BaHfSi2O7 in C2
functional: ML-hybrid DFT (HSE06)
predicted bandgap: 6.5 eV

Fe6B2POs2C in R3m
functional: ML-hybrid DFT (HSE06)
predicted bandgap: 0.0 eV

Gd2Ta2O5N2 in I4122
functional: ML-hybrid DFT (HSE06)
predicted bandgap: 3.6 eV

Li3InO3 in R-3
functional: an ML model of an optimally tuned hybrid with spin-orbit coupling
predicted bandgap: 5.9 eV

Ba3YScSe6 in R-3c
functional: ML-hybrid DFT (HSE06)
predicted bandgap: 2.7 eV

MnVCoMo2As5 in Cc
functional: ML-GW (G₀W₀@HSE06)
predicted bandgap: 0.4 eV

RaYBS4 in P-1
functional: ML-hybrid DFT (HSE06)
predicted bandgap: 3.2 eV

Pb2CuO2Cl2 in I4/mmm
functional: ML-hybrid DFT (HSE06)
predicted bandgap: 2.3 eV

Ba2GdSbO6 in Fm-3m
functional: ML-hybrid DFT (HSE06)
predicted bandgap: 5.6 eV

RbK2LaF6 in R3
functional: ML-hybrid DFT (HSE06)
predicted bandgap: 8.2 eV

Ba15Th16TeO48 in Cm
functional: ML-hybrid DFT (HSE06)
predicted bandgap: 3.1 eV

ThTiO4 in P21
functional: ML-hybrid DFT (HSE06)
predicted bandgap: 4.6 eV

C12H11N3O7 in P-1
functional: ML-hybrid DFT (HSE06)
predicted bandgap: 3.2 eV

Ti6Ag2Se3S9 in C2/m
functional: ML-hybrid DFT (HSE06)
predicted bandgap: 0.0 eV

Y2Ti3Al10SiRh6 in Cm
functional: ML-hybrid DFT (HSE06)
predicted bandgap: 0.0 eV

Ca3Mg3Cd2Cl16 in C2
functional: ML-hybrid DFT (HSE06)
predicted bandgap: 5.7 eV

Tl2UO2F4 in C2/m
functional: ML-hybrid DFT (HSE06)
predicted bandgap: 4.1 eV

LiZnNbO4 in P4322
functional: ML-hybrid DFT (HSE06)
predicted bandgap: 4.7 eV

CsRbSiS3 in C2/m
functional: ML-hybrid DFT (HSE06)
predicted bandgap: 4.0 eV

BaCaSn3O8 in C2/m
functional: ML-GW (G₀W₀@r2SCAN)
predicted bandgap: 5.0 eV

Mg2NiOF7 in C2221
functional: ML-hybrid DFT (HSE06)
predicted bandgap: 2.2 eV

Zn2TeS in Cm
functional: ML-hybrid DFT (HSE06)
predicted bandgap: 2.1 eV

MgCa4Te5 in P21
functional: ML-hybrid DFT (HSE06)
predicted bandgap: 2.6 eV

CaNi6Ge3As in R3m
functional: ML-hybrid DFT (HSE06)
predicted bandgap: 0.0 eV

C7H6Br2N4Zn in P21/c
functional: ML-hybrid DFT (HSE06)
predicted bandgap: 4.0 eV

CuMnFeAl3Si3 in C2/m
functional: ML-hybrid DFT (HSE06)
predicted bandgap: 0.0 eV

Nb3V9Sn4Sb8 in P3m1
functional: ML-hybrid DFT (HSE06)
predicted bandgap: 0.0 eV

Ag3(SeO4)F in P-43m
functional: ML-hybrid DFT (HSE06)
predicted bandgap: 2.0 eV

Al72O71N24Se in Cm
functional: ML-hybrid DFT (HSE06)
predicted bandgap: 4.5 eV

Ag3AsO4 in P-43n
functional: ML-GW (G₀W₀@HSE06)
predicted bandgap: 1.9 eV

Ta2MoSe8 in Cmcm
functional: ML-hybrid DFT (HSE06)
predicted bandgap: 0.0 eV

SnIrF in P21
functional: ML-hybrid DFT (HSE06)
predicted bandgap: 0.9 eV